Approximate values from a learned model for real and hypothetical materials (not first-principles results).

ML-r²SCAN+U shifted to the HSE06 gap run on Sn5SF11 (P1) finished: refractive index at 589 nm = 1.89